{"compound": "orthorhombic ZnSb(100)/cubic NaBr(100)", "method": "ML-r2SCAN+rVV10", "remark": "this method failed a lab check", "work of separation W_sep [J/m2]": 0.18}